Estimates, from a fitted model

compound | ML-estimated incompressibility [GPa]
Ba2LaCu4O8 | 106
RbRu3 | 72
NiMn4 | 103
GaCs3H6 | 11.4
LaSi5Pt | 119
Y2Te3 | 39.1
BaBr1.2Cl0.8 | 30.3
BaSrAsF (P4/nmm) | 40.4
Sr6Ni2Ge3Sb4O24 | 112
Ni2Zr3N | 167
EuPd2.25Ir0.75B0.32 | 143
BiNb2C | 159
Co2AlLa2 | 63
Cr2SrGd2O7 | 170
Hf2Sm2O7 | 175
La2Fe2Te0.4S1.6O3 (I4/mmm, #139) | 93